Properties predicted by machine learning for possibly hypothetical materials (not first-principles results)

[ML-r2SCAN meta-GGA] CaHfSb2 (space group R-3m): estimated E_gap = 0.00 eV